Properties predicted by machine learning for materials that may not exist (not simulated directly).

We ran ML-HSE06 with spin-orbit coupling where it matters, averaged at 300 K, over all directions on Ag2MgHg2Br8 (space group C2) and found that its mean hole mass in HSE06 is 2.0 mₑ. We ran ML-r2SCAN+rVV10 on monoclinic ordered Al1.5In0.5Po3 (space group Pc) and found that its hole mass is 0.7 m_e. When tetragonal sodium yttrium molybdate (space group I-4m2) is calculated with ML-r2SCAN, the hole mass is 4 m_e. When monoclinic FeY5Se8 (space group C2) is calculated with ML-r2SCAN, the hole mass is 6 m_e. We ran ML-r2SCAN+U on monoclinic Sr2Mn5Zn3P5O25 (space group Cc) and found that its hole mass is 8 m_e. When monoclinic Rb2Li3Ti4AuO12 (space group P2/m) is calculated with ML-r2SCAN, the hole mass is 4 m_e. We ran ML-r2SCAN+rVV10 on hexagonal AgBiTeS (space group P63mc) and found that its hole mass is 1.0 m_e. We ran an ML model of a calculation of effective masses (r2SCAN on HSE06's structure, without spin-orbit coupling) on orthorhombic TiSi3Bi8O20 (space group Cmc21) and found that its mean hole mass is 4 mₑ. We ran ML-r2SCAN+rVV10 on triclinic Rb2CsNaCl4 (space group P-1) and found that its hole mass is 6 m_e. We ran ML-r2SCAN on Mg2(AsO4)F (space group P-1) and found that its hole mass is 8 m_e. When Rb2Mg3Br8 (space group C2/m) is calculated with ML-r2SCAN+rVV10, the hole mass is 5 m_e. We ran ML-r2SCAN on rhombohedral RbAl6Si2F27 (space group R32) and found that its hole mass is 24 m_e. We ran ML-r2SCAN+rVV10 on rhombohedral Y2GeBr2 (space group R-3m) and found that its hole mass is 1.1 m_e. We ran ML-r2SCAN+rVV10 on Tl2ReCl6 (space group Fm-3m) and found that its hole mass is 2.9 m_e. We ran ML-r2SCAN+rVV10 on triclinic Cs2TlBiSe3 (space group P-1) and found that its hole mass is 3 m_e. When KGaH3BV2O10 (space group C2/c) is calculated with ML-r2SCAN, the hole mass is 9 m_e.